Machine-learning estimates, not calculations

When Re on Hf's site next to interstitial Be in m-HfO2 is calculated with ML-predicted HSE06 (remark: shallow levels aren't counted), the energy of the -2/-3 transition above the valence band top is 5.52 eV.